Approximate values from a learned model for real and hypothetical materials (not simulated directly).

formula & functional & remark & separation work [J m-2] \\
\hline
Co(0001) on top of SnO₂(110) & ML-r2SCAN+rVV10 & this method failed a lab check & 1.89 \\